ML-r2SCAN gives Ba2CuGa3In4 (space group P-4m2) an Im ε_inter at ħω = 3 eV of 14.3.